## CsYZnO3 (space group P-1)
ML-r²SCAN+U results
estimated least direct gap: 3.5 eV

## CrGa₂O₆ (space group P2/c)
ML-r²SCAN+U+rVV10 results
estimated least direct gap: 1.1 eV

## CdThCl₆ (space group P2/c)
ML-r²SCAN+U+rVV10 results
estimated least direct gap: 4.4 eV

## Cs₄Li₂Pa₂Fe₂Cu₂O₁₅ (space group Cm)
ML-HSE results
estimated least direct gap: 1.6 eV